Learned estimates of DFT results (not calculations)

Task: estimate the ML-r2SCAN+rVV10 result for Sr24Nb15SbO64 in R3m.
Answer: shear modulus of elasticity 42 GPa

Q: What does ML-r2SCAN meta-GGA give for Ca11(CN2)2N6 in P4_2/mnm, no. 136?
A: The shear modulus of elasticity is 31 GPa.